Provenance: each value below was estimated by a machine-learned model emulating the named method, and none was calculated or measured. Some random noise has been added.

Estimated r2SCAN puts the relaxed work of separation (cost per unit area of detaching the film, with the impurity on the more favourable face) for a film of Re(0001) on Hf-ended SrHfO3(010) (orthorhombic perovskite structure) with 11.0 O atoms per square nanometre at the interface (remark: not checked against measurements) at 0.8 J/m².
The estimated r2SCAN+rVV10 prediction for the relaxed separation work of Mo2C(101) (ζ-Fe2N structure) covered first with B at 0.92 monolayer coverage and then with Mo(110) (remark: this method has passed no lab check, and failed one on pairs that react) is 5.3 J/m2.
For reference, the estimated r2SCAN segregation energy (final minus initial energy as the dopant leaves the semiconductor interior for the best interface site) for an interface between LaSn3 and Si(110) containing the Mg_Si substitutional defect (remark: an idealized interface) is about -3.3 eV.
Applied to the Pd interstitial at the interface of Si(110) with an overlayer of Hf4CuSi4 (relaxed from COD 7213544) (remark: an idealized interface), estimated r2SCAN gives the interfacial segregation energy as -3.1 eV.
Density functional theory with estimated r2SCAN puts the dopant segregation energy (best interface site relative to the semiconductor interior, negative if the interface is preferred) for P occupying one Si site at an interface site in the NbIr/Si(110) stack (remark: an idealized interface) at -1.0 eV.
Estimated HSE06 pair stabilization energy (energy saved by combining two neutral defects into a neutral complex) for a defect pair in diamond with a single Zr atom replacing C next to F on the C sublattice: about 5.41 eV.
Question: For one Fe atom in an interstitial position as a nearest neighbour of a vacancy on the Ti sublattice in rutile TiO2, what is the binding energy (neutral pair relative to its separate neutral parts, positive if bound) in estimated HSE06? Answer: 6.8 eV.
In the estimated HSE06 description of an interstitial Al atom added to a vacancy decorated with two Te on adjacent substitutional sites in germanium (remark: all defects neutral), the binding energy of the added interstitial is 3.3 eV.
Question: For the In vacancy next to an interstitial S atom in InGaAs2, what is the binding energy (drop in energy from two distant neutral defects to one neutral pair) in estimated HSE06? Answer: 1.69 eV.
Estimated HSE06 puts the neutral binding energy (referenced to the two isolated neutral defects, positive if pairing is favoured) for the Sb-on-O substitution immediately neighbouring an extra Zr atom between lattice sites in MgO at 7.0 eV.
Result for the V_Ti defect with a single In atom replacing Sr as its nearest neighbour in tetragonal SrTiO3, estimated HSE06 level, pair stabilization energy (energy saved by combining two neutral defects into a neutral complex): 4.1 eV.
For the 1NN complex of interstitial Co with the Au interstitial in InGaAs2 (P-4m2), we find the estimated HSE06 pair dissociation energy (energy needed to split the neutral pair into isolated neutral defects) to be 1.00 eV.
What does estimated HSE06 give for the binding energy (energy released when two neutral defects form a neutral pair) of a single vanadium interstitial paired with substitutional Na on the Ge site at nearest-neighbour distance in germanium? about 2.6 eV.
The estimated r2SCAN+rVV10 prediction for the work of separation of Ni(111)/Y2SiO5(-111) (X2 oxyorthosilicate structure) with a sheet density of 6.6e14 H atoms per cm² between film and substrate (remark: this method failed a lab check: a work of adhesion's change between two substrates) is 1.32 J/m².
For the Er3Si5 (AlB2 type with ordered vacancies)/Si(110) heterointerface hosting an interstitial Cr atom (remark: an idealized interface), the dopant segregation energy (positive if the dopant prefers the semiconductor interior to every interface site) at the estimated r2SCAN level of theory is about -2.3 eV.
Estimated r2SCAN predicts the film-substrate work of separation (including relaxation, with the impurity remaining on the surface where it is more stable) for the Sn(100)/calcium hexaboride-type YB6(111) interface after the addition of N at a coverage of 1/4 ML (remark: not checked against measurements) to be about 0.26 J/m².
This section concerns Be at a site normally held by Si at the boundary between Si(111) and a film of Ga (remark: an idealized interface), whose interfacial segregation energy in estimated r2SCAN is about -0.80 eV.
